Estimates, from a fitted model

Columns: ML-estimated melting point [kelvins]; ML-estimated Debye temperature [kelvin]
KPbMoHO₅, 905 223
Li2PtCl6, 657 210
ZrBr4, 593 127
MgP₂, 1277 412
Rb3TbCl6, 1073 163
GaSI, 934 170
Rb₁.₀₂Cs₀.₉₈TeBr₆, 930 122
Be3Ga2Sb4, 1048 324